Estimated by a model fitted to DFT

* cubic Ca3SnO(100)/hexagonal AlN(10-10) junction: surrogate r2SCAN+rVV10 work of separation 1.74 J/m²
* hexagonal MoP(10-10)/tetragonal AlInAs2(112) [zincblende (110)] junction: surrogate r2SCAN+rVV10 (remark: this method failed a lab check: work of separation) work of separation 1.16 J/m²
* 3C-Ag(111)/face-centered cubic Rh(100) junction: surrogate r2SCAN+rVV10 work of separation 3.29 J/m²
* tetragonal Ta2Se(001)/trigonal Pr2O2S(0001) junction: surrogate r2SCAN+rVV10 (remark: this method failed a lab check: work of separation) work of separation 0.5 J/m²
* rhombohedral LiPb(01-12)/trigonal SiO2(10-11) junction: surrogate r2SCAN+rVV10 (remark: this method failed a lab check: work of separation) work of separation 1.91 J/m²
* cubic LaPd3(100)/stannite-type Cu2CdGeTe4(001) junction: surrogate r2SCAN+rVV10 (remark: this method failed a lab check: work of separation) work of separation 2.06 J/m²
* Fm-3m Rh(100) on P6/mmm CoSn(20-21): surrogate r2SCAN+rVV10 work of separation 3.86 J/m²
* V2C(111) (ζ-Fe2N structure) with a La(001) overlayer: surrogate r2SCAN+rVV10 (remark: this method has passed no lab check, and failed one on pairs that react) work of separation 2.86 J/m²
* ζ-Fe2N-type V2C(110)/tetragonal LiOH(001) junction: surrogate r2SCAN+rVV10 (remark: this method failed a lab check: work of separation) work of separation 1.13 J/m²
* hexagonal Ti(10-10)/tetragonal V3B2(110) junction: surrogate r2SCAN+rVV10 work of separation 6.03 J/m²
* trigonal Mg3Sb2(0001)/cubic ZnSe(110) junction: surrogate r2SCAN+rVV10 work of separation 0.71 J/m²
* face-centered cubic Al(111)/MgCu2-type ZrW2(100) junction: surrogate r2SCAN+rVV10 work of separation 4.63 J/m²
* Cmcm SrSn(111) on Pnma YScO3(100): surrogate r2SCAN+rVV10 (remark: this method failed a lab check: work of separation) work of separation 1.14 J/m²
* P63/mmc Mo2GaC(10-10) on P-3m1 Co2AlSi2(11-20): surrogate r2SCAN+rVV10 work of separation 2.15 J/m²
* ZrSiO4(101) (zircon structure) with a Ca(001) overlayer: surrogate r2SCAN+rVV10 (remark: this method failed a lab check: a work of adhesion's change between two substrates) work of separation 1.65 J/m²
* B1 NdTe(100)/cubic Ir(111) junction: surrogate r2SCAN+rVV10 work of separation 2.73 J/m²
* fcc Cu(110)/tetragonal Cu2ZnSiTe4(110) junction: surrogate r2SCAN+rVV10 (remark: this method failed a lab check: work of separation) work of separation 1.39 J/m²
* tetragonal Co2B(101)/cubic HgF2(111) junction: surrogate r2SCAN+rVV10 (remark: this method failed a lab check: work of separation) work of separation 2 J/m²
* tetragonal FePt(101)/FeB-type ZrGe(010) junction: surrogate r2SCAN+rVV10 work of separation 3.24 J/m²
* Cd(0001) on WSi-ended W5Si3(110) (W5Si3 structure): surrogate r2SCAN+rVV10 (remark: this method has passed no lab check, and failed one on pairs that react) work of separation 2.34 J/m²
* In(101) on Ta-ended TaN(0001) (ε-TaN structure): surrogate r2SCAN+rVV10 (remark: this method has passed no lab check, and failed one on pairs that react) work of separation 3.48 J/m²
* orthorhombic YCuS2(100)/cubic C(111) junction: surrogate r2SCAN+rVV10 work of separation 1.99 J/m²
* tetragonal Ti2N(110)/monoclinic La2SiO5(100) junction: surrogate r2SCAN+rVV10 (remark: this method failed a lab check: work of separation) work of separation 1.43 J/m²
* hexagonal Co(0001)/orthorhombic PtGe2(101) junction: surrogate r2SCAN+rVV10 work of separation 2.94 J/m²
* P3112 V6C5(0001) on Pmmn Ag3Sn(100): surrogate r2SCAN+rVV10 work of separation 2.53 J/m²
* tetragonal YPO4(100)/InSe(0001) [P6_3/mmc] junction: surrogate r2SCAN+rVV10 work of separation 0.28 J/m²
* cubic YPt3(110)/cubic RbAu(110) junction: surrogate r2SCAN+rVV10 (remark: this method failed a lab check: work of separation) work of separation 2 J/m²
* hexagonal Pd2Ge(11-21)/tetragonal Sn(100) junction: surrogate r2SCAN+rVV10 work of separation 1.71 J/m²
* SiC(11−20) (4H structure) with a Ni(001) overlayer: surrogate r2SCAN+rVV10 (remark: this method failed its lab check) work of separation 3.84 J/m²
* tetragonal CrO2(100)/α-Ga(111) junction: surrogate r2SCAN+rVV10 work of separation 1.65 J/m²
* rhombohedral Ti5Al2C3(0001)/cubic PbSe(100) junction: surrogate r2SCAN+rVV10 (remark: this method failed a lab check: work of separation) work of separation 2.99 J/m²
* tetragonal BaZrN2(001)/tetragonal Pb2ZrTiO6(110) [perovskite (100)] junction: surrogate r2SCAN+rVV10 work of separation 2.86 J/m²